Estimates for ideal, clean interfaces

Within ML-estimated r2SCAN+rVV10, the ZnSnF6(01-12)/CaGa2As2(10-14) interface is found to have a W_sep of 0.53 J/m².

the Pt2B(10-10)/MnTiO3(01-12) interface was studied in ML-estimated r2SCAN+rVV10 (remark: this method failed a lab check: work of separation), where its W_sep equals 1.82 J/m².

Within ML-estimated r2SCAN+rVV10, the CsCuO(100)/InBO3(10-11) interface is found to have a W_sep of 1.29 J/m².

Within ML-estimated r2SCAN+rVV10, the GaSb(110)/CaTiO3(001) interface is found to have a W_sep of 0.49 J/m².

Within ML-estimated r2SCAN+rVV10, rock salt-type VC(001) with an Al(001) overlayer (remark: this method has passed no lab check, and failed one on pairs that react) is found to have a W_sep of 1.78 J/m².

the Mg(10-10)/YAlO3(100) interface was studied in ML-estimated r2SCAN+rVV10 (remark: this method failed a lab check: work of separation), where its W_sep equals 1.27 J/m².

the Al(100)/PdCu3(111) interface was studied in ML-estimated r2SCAN+rVV10, where its W_sep equals 3.28 J/m².

the TbHg(111)/KCl(110) interface was studied in ML-estimated r2SCAN+rVV10 (remark: this method failed a lab check: work of separation), where its W_sep equals 0.55 J/m².

Within ML-estimated r2SCAN+rVV10, the PtIn2(110)/ZnTe(110) interface (remark: this method failed a lab check: work of separation) is found to have a W_sep of 0.9 J/m².

Within ML-estimated r2SCAN+rVV10, Fm-3m Th(100) on Pnnm Ti2Se(100) is found to have a W_sep of 2.61 J/m².

the PbSe(110)/ZnSnSb2(100) interface was studied in ML-estimated r2SCAN+rVV10, where its W_sep equals 0.46 J/m².

Pm-3m Ni3Ge(100) on I4/mmm HfH2(101) was studied in ML-estimated r2SCAN+rVV10, where its W_sep equals 3.99 J/m².

Within ML-estimated r2SCAN+rVV10, P213 PdGa(100) on Pnma TiSi(110) is found to have a W_sep of 2.41 J/m².

Within ML-estimated r2SCAN+rVV10, I4/mcm CoSn2(101) on R-3m As(0001) is found to have a W_sep of 0.72 J/m².

Fm-3m Co(110) on P3221 SiO2(10-10) was studied in ML-estimated r2SCAN+rVV10 (remark: this method failed a lab check: work of separation), where its W_sep equals 2.38 J/m².

Cmcm Pd3S(110) on R-3 ZnSnF6(01-12) was studied in ML-estimated r2SCAN+rVV10 (remark: this method failed a lab check: work of separation), where its W_sep equals 0.48 J/m².

Within ML-estimated r2SCAN+rVV10, the NbP(103)/MgGeP2(110) interface (remark: this method failed a lab check: work of separation) is found to have a W_sep of 1.25 J/m².

Within ML-estimated r2SCAN+rVV10, the TaN(10-11) [P-62m]/Ta3B2(110) interface is found to have a W_sep of 4.57 J/m².

the SrMg2N2(0001)/Rb2PtCl6(111) interface was studied in ML-estimated r2SCAN+rVV10, where its W_sep equals 0.67 J/m².

TiO2(101) (anatase type) with a Pb(001) overlayer was studied in ML-estimated r2SCAN+rVV10 (remark: this method failed a lab check: a work of adhesion's change between two substrates), where its W_sep equals 0.44 J/m².

I4/mmm Y2BiO2(001) on F-43m ZnSe(110) was studied in ML-estimated r2SCAN+rVV10 (remark: this method failed a lab check: work of separation), where its W_sep equals 1.65 J/m².

B-terminated aluminium diboride-type MgB2(10−14) with a La(001) overlayer was studied in ML-estimated r2SCAN+rVV10 (remark: this method has passed no lab check, and failed one on pairs that react), where its W_sep equals 2.65 J/m².

Within ML-estimated r2SCAN+rVV10, the MnAs(10-10)/TiW(111) [bcc (111)] interface is found to have a W_sep of 3.47 J/m².

Within ML-estimated r2SCAN+rVV10, P4mm PbTiO3(100) on Pnnm InS(100) is found to have a W_sep of 0.6 J/m².

the ZrRu(100)/PdS(100) interface was studied in ML-estimated r2SCAN+rVV10 (remark: this method failed a lab check: work of separation), where its W_sep equals 4.16 J/m².

the PdCoO2(0001)/BaO(100) interface was studied in ML-estimated r2SCAN+rVV10 (remark: this method failed a lab check: work of separation), where its W_sep equals 1.66 J/m².

Within ML-estimated r2SCAN+rVV10, the CoB(001)/4H SiC(10-10) interface (remark: this method failed a lab check: work of separation) is found to have a W_sep of 3.78 J/m².

Within ML-estimated r2SCAN+rVV10, Pnma NiGe(101) on P63/mmc Tc(10-10) is found to have a W_sep of 3.94 J/m².

Within ML-estimated r2SCAN+rVV10, the CaI2(0001)/K2SO4(001) interface is found to have a W_sep of 0.15 J/m².

Within ML-estimated r2SCAN+rVV10, P6/mmm MgB2(10-11) on Im-3m Ta(111) is found to have a W_sep of 3.58 J/m².

Within ML-estimated r2SCAN+rVV10, the NdGa2(0001)/Ta2O5(100) interface (remark: this method failed a lab check: work of separation) is found to have a W_sep of 1.91 J/m².

P63/mmc AlTi4N3(0001) on Fd-3m YPt2(111) was studied in ML-estimated r2SCAN+rVV10, where its W_sep equals 4.77 J/m².